## Ru2BeGe (Fm-3m), (311) surface
ML-BEEF-vdW, on RPBE's structures results
energy of adsorption Ead of hydrogen at the BEEF-vdW level: -0.53 eV